Surrogate-model predictions for possibly hypothetical materials

crystal; space group; case; functional; remark; result
Pb₄Sn₈Ti₉Se₂S; Amm2; -; ML-r²SCAN; -; bulk modulus 84 GPa
Mg₄TeSe₂S; I4̄2m; -; ML-r²SCAN; -; mean electron effective mass 0.238 electron masses
InP₀.₆₈₇₅As₀.₃₁₂₅/AlAs, (110) orientation, at the in-plane lattice constant of Ge; -; -; ML-HSE06+SOC; this method failed a lab check; hole barrier from the first layer into the second 0.55 eV
Ca₄AlNbO₈ (calcium aluminum niobium oxide); Cmmm; (010) face, from the bulk band edges; ML-HSE; -; ionization potential 5.25 eV
glassy Sc₁₇.₇Si₁₅.₅La₃.₇O₆₃.₁; -; -; ML-r²SCAN with HSE06's shift; "a learned potential made the glass; this method failed a lab check"; estimated Tauc gap 5.98 eV
ZrCu₅ in contact with CdS(0001); -; -; ML-r²SCAN; -; interface energy -0.30 J/m²
Mg₂C₃ (magnesium carbide); C2/m; (201̄) face, from the bulk band edges; ML-HSE; -; ionization potential 4.24 eV
CaZnO₂ (calcium zinc oxide); Pna2₁; N-on-O substitution; ML-HSE; further charges may be stable; transition level above valence band (0/-1) 2.15 eV
TiAlAg2Pb3; I4/mmm; -; ML-r²SCAN, quasi-harmonic to first order; -; mean linear thermal expansion at 300 K by r2SCAN 18.8 10⁻⁶/K
Pt₃Rh₂Pd intermetallic; Fddd; -; ML-r²SCAN; -; plasma frequency 6.00 eV
KSbMoO6; Ima2; -; ML-TASK; -; estimated band gap 3.31 eV
Cu₂Si₂O₅; Ccc2; O diffusion via vacancies, ion charge: 2, path: the easiest; ML-r²SCAN+U on a learned potential's paths; -; migration barrier 0.86 eV